{"formula": "AcLaSi4SnO3", "sg": "P1", "xc": "ML-DFT-r2SCAN", "K_0 [GPa]": 75}
{"formula": "Tl(0001)–single-layer arsenene interface", "xc": "ML-r2SCAN+rVV10", "work of adhesion W_adh for rigid separation [J/m2]": 0.48}
{"formula": "RuMnSb2", "sg": "Pnnm, orthorhombic", "case": "neutral Mn vacancy (VMn), μ_Mn at the Mn-rich limit", "xc": "ML-DFT-r2SCAN", "E_f [eV]": 0.78}
{"formula": "Ti3Mn4Si2Se18", "sg": "C2/m, monoclinic", "xc": "ML-r2SCAN+U", "remark": "without LO-TO splitting", "top zone-centre optical mode [cm⁻¹]": 409}
{"formula": "CaSrO2(11-1) surface", "sg": "C2/c, monoclinic", "xc": "ML-DFT-r2SCAN", "valence band maximum below the vacuum level [eV]": 3.77}
{"formula": "monolayer MoSi2N4 on IrO2(110)", "xc": "ML-r2SCAN+rVV10", "work of adhesion W_adh for rigid separation [J/m2]": 0.51}
{"formula": "CeCo4B4", "sg": "P42/nmc", "xc": "ML-DFT-r2SCAN", "Drude plasma energy ħΩ_p [eV]": 1.81}
{"formula": "C11H13N3O3", "sg": "P21, monoclinic", "xc": "ML-DFT-HSE06", "estimated band gap E_g [eV]": 3.83}